Task: estimate the ML model of the study of adsorption in HSE06+D4 (starting from r2SCAN's structures) result for a Sn19Cu7Ba4(110) slab [No. 217].
Answer: energy of adsorption of hydrogen from D4-corrected HSE06 -0.14 eV

Q: What does an ML model of the study of a defect (r2SCAN+rVV10, against HSE06's band edges) give for H at an interstitial site in BiCaS2F [No. 129] (remark: further charges may be stable)?
A: The mid-gap defect formation energy in the most favourable chemical-potential limit is 0.50 eV.

Q: What does ML-r2SCAN+U and HSE06 give for InNiCsF6 [No. 163]?
A: The ε(0) is 5.47.

Q: What does ML-r2SCAN+rVV10 give for Ti2O3(01-12) (R-3c) on top of SrSe(100) (Fm-3m) (remark: this method failed a lab check)?
A: The interfacial work of separation is 0.77 J/m^2.

Q: What does an ML model of a learned potential give for melt-quenched amorphous Ga70Ge10Si7Sb4Se9 (at.%)?
A: The volumetric mass density is 4.77 g cm⁻³.

Q: What does ML-r2SCAN meta-GGA give for a CaLiAs(101) slab [No. 129] (from the bulk band edges)?
A: The ionization potential (IP) is 2.95 eV.

Q: What does ML-HSE06+D3 give for W7ScS16 [No. 160]?
A: The predicted bandgap is 0.00 eV.

Q: What does ML-r2SCAN with HSE06's shift give for melt-quenched amorphous (SiO2)0.79(CaO)0.185(Ga2O3)0.026 (remark: a learned potential made the glass; this method failed a lab check)?
A: The predicted Tauc band gap is 6.45 eV.

Q: What does ML-r2SCAN+rVV10 give for a Zr(0001) coating on LiTaO3(10−10) (remark: this method failed a lab check)?
A: The interfacial work of separation is 2.31 J/m^2.

Task: estimate the ML model of a learned potential result for melt-quenched amorphous Si8As22Te35Se35 (at.%).
Answer: volumetric mass density 4.58 g cm⁻³

Task: estimate the ML-r2SCAN with HSE06 band edges result for Mn incorporated on the Ca sublattice in ZnCa2O3 [No. 36] (remark: further charges may be stable).
Answer: (+/0) donor level above the valence band 2.06 eV

Task: estimate the ML-rev-vdW-DF2 result for CrFr3F6 [No. 225].
Answer: ΔHf -2.87 eV atom⁻¹

Q: What does ML-r2SCAN+rVV10 give for amorphous Si31P38S31 (remark: a learned potential made the glass)?
A: The modulus of elasticity is 25.5 GPa.

Task: estimate the ML-r2SCAN meta-GGA result for melt-quenched amorphous Si0.58Al0.42O1.51N0.19 (remark: a learned potential made the glass).
Answer: formation energy per atom -2.74 eV atom⁻¹

Q: What does ML-r2SCAN meta-GGA give for the (010) surface of yttrium titanium tantalate (YTiTaO6) [No. 8]?
A: The surface energy γ is 1.23 J/m^2.

Q: What does ML-r2SCAN meta-GGA give for a Mg9Mn10(001) slab [No. 51]?
A: The vacuum work function is 3.60 eV.

Q: What does ML-r2SCAN+U give for ZnFeSi2O6 [Pmm2]?
A: The ΔHf is -2.49 eV atom⁻¹.

Q: What does ML-r2SCAN meta-GGA give for ZnIrCoV [No. 216]?
A: The unscreened plasma frequency is 2.67 eV.

Task: estimate the ML-r2SCAN meta-GGA result for a GaNaFr2F6(100) slab [No. 225].
Answer: ionization potential (IP) 6.71 eV

Q: What does ML-r2SCAN+rVV10 with HSE06 band edges give for a Te-on-Tl antisite defect in AcTl5Te4 [No. 12] (remark: further charges may be stable)?
A: The (+/0) donor level above the valence band is 0.28 eV.

Task: estimate the ML-r2SCAN meta-GGA result for a neutral Cr vacancy in SnCr2Zr2 [No. 63] (Cr-rich).
Answer: E_form 1.08 eV

Q: What does ML-r2SCAN+rVV10 with HSE06 band edges give for Pna21 BiInO3(100) on Fm-3m NaCl(110), fit 2?
A: The valence-band edge of the film above that of the substrate is 1.35 eV.

Task: estimate the ML-r2SCAN+rVV10 result for melt-quenched amorphous Bi66H34 (at.%, density 1.706 g/cm³) (remark: a learned potential made the glass).
Answer: formation energy per atom 0.04 eV atom⁻¹

Task: estimate the ML-r2SCAN with HSE06 band edges result for Ta2AlC on AlGaAs2(001) (remark: this method failed a lab check).
Answer: Schottky barrier height for electrons 0.68 eV

Q: What does ML-r2SCAN meta-GGA give for V3Si on F-terminated diamond(001)?
A: The specific interface energy γi is -1.51 J/m^2.

Task: estimate the ML-r2SCAN+rVV10 with HSE06 band edges result for P21/m PbTi3O7(100) on Pbam PbZrO3(100).
Answer: valence-band edge of the film above that of the substrate -0.57 eV

Q: What does ML-r2SCAN meta-GGA give for largely disordered GaBi on amorphous Al2O3 (remark: a learned potential made the glass)?
A: The unrelaxed work of adhesion is 0.50 J/m^2.

Q: What does ML-HSE06 hybrid DFT give for Sn on In's site in SrIn2S4 [Fddd] (remark: further charges may be stable)?
A: The (+/0) donor level above the valence band is 2.50 eV.

Task: estimate the ML-r2SCAN and HSE06 result for IrOF [No. 129].
Answer: ε(0) 8.7

Task: estimate the ML-r2SCAN meta-GGA result for Li5B6C6 [No. 162].
Answer: predicted bandgap 0.00 eV

Q: What does ML-r2SCAN+rVV10 give for amorphous Ni75Nb25 oxide (remark: a learned potential made the glass)?
A: The volumetric mass density is 5.38 g cm⁻³.

Task: estimate the ML-r2SCANh result for lithium iron phosphate (LiFePO4) [No. 4].
Answer: high-frequency dielectric constant 2.75